Values estimated by a neural network for known or invented materials (not simulated directly):

Mg0.56Ta0.32Ti0.12 metallic glass
functional: ML-r²SCAN
remark: a learned potential made the glass
density: 6.24 g cm⁻³

a-Si0.65Ta0.24B0.11Ox
functional: ML-r²SCAN+rVV10
remark: a learned potential made the glass
density: 3.53 g cm⁻³

Fe0.57Ti0.2B0.15Si0.08 metallic glass
functional: ML-r²SCAN
remark: a learned potential made the glass
density: 6.39 g cm⁻³

Al0.69Y0.31 metallic glass
functional: ML-r²SCAN
remark: a learned potential made the glass
density: 3.81 g cm⁻³

a-Se0.91Ni0.09
functional: ML-r²SCAN+rVV10
remark: a learned potential made the glass
density: 4.29 g cm⁻³

a-Si0.48Zn0.29Te0.16Sn0.07Ox
functional: ML-r²SCAN+rVV10
remark: a learned potential made the glass
density: 3.88 g cm⁻³

a-Te0.44In0.33Ga0.12Hf0.11
functional: ML-r²SCAN+rVV10
remark: a learned potential made the glass
density: 6.54 g cm⁻³

a-Ge0.53Se0.36In0.11
functional: ML-r²SCAN+rVV10
remark: a learned potential made the glass
density: 5.18 g cm⁻³

a-Zn0.81Ge0.08Zr0.06Te0.05Ox
functional: ML-r²SCAN+rVV10
remark: a learned potential made the glass
density: 5.47 g cm⁻³

amorphous Sn63Ge20W17 oxide
functional: ML-r²SCAN+rVV10
remark: a learned potential made the glass
density: 6.06 g cm⁻³

amorphous La61Sr21Al18 oxide
functional: ML-r²SCAN+rVV10
remark: a learned potential made the glass
density: 5.44 g cm⁻³

a-Ge0.85Si0.11Y0.04Ox
functional: ML-r²SCAN+rVV10
remark: a learned potential made the glass
density: 3.58 g cm⁻³

Ni0.53Zr0.23Co0.17Ta0.07 metallic glass
functional: ML-r²SCAN
remark: a learned potential made the glass
density: 9.10 g cm⁻³

a-Se0.38Sb0.35Si0.19In0.08
functional: ML-r²SCAN+rVV10
remark: a learned potential made the glass
density: 4.85 g cm⁻³

amorphous silicon zirconium oxynitride (Si0.7Zr0.3O0.444N1.037)
functional: ML-r²SCAN+rVV10
remark: a learned potential made the glass
density: 3.80 g cm⁻³

amorphous B oxynitride with 17% N
functional: ML-r²SCAN+rVV10
remark: a learned potential made the glass
density: 2.05 g cm⁻³